These calculated values have been blurred a little, so none is exact

According to approximate r²SCAN, Na interstitial migration in ordered zinc-blende In0.5Ga0.5As in P-4m2, #115 (q = +1) has a (0 0 1) in-plane migration barrier of 1.01 eV.
At the approximate r²SCAN level, Fe interstitial migration in wurtzite zinc oxide in P63mc, #186 (q = +3, unpaired electrons: 5) (remark: In r2SCAN a form with the displaced host atom further from the guest, or the host further rearranged, lies up to 0.3 eV below the lowest compact form) shows a (0 0 1) in-plane migration barrier of 1.12 eV.